Machine-learning estimates, not calculations

Formula	Symmetry	System	Functional	Result
beta-SiC	-	oxygen substituting for carbon neighboring fluorine substituting for carbon	ML-estimated hybrid DFT (HSE06)	binding energy of the complex (n-type limit, E_F = E_c, > 0 is attractive) 1.24 eV
m-HfO2	-	tin substituting for hafnium neighboring nitrogen substituting for oxygen	ML-hybrid DFT (HSE06)	binding energy of the complex (neutral pair from neutral constituents, > 0 is attractive) 0.31 eV
HfZrO4	Pc	scandium substituting for hafnium neighboring calcium substituting for zirconium, atomically ordered alloy	ML-estimated hybrid DFT (HSE06)	binding energy of the complex (Ca_Zr^{0} + Sc_Hf^{0} -> (Ca_Zr–Sc_Hf)^{0}, > 0 is attractive) 0.76 eV